amorphous Ge28Si30Te37S5 (at.%) / ML-r2SCAN+rVV10 (remark: a learned potential made the glass) / Young's modulus: 36 GPa
amorphous Si0.63La0.3Ti0.07O1.586N0.176 / ML-r²SCAN (remark: a learned potential made the glass) / predicted gap with tail states: 3.0 eV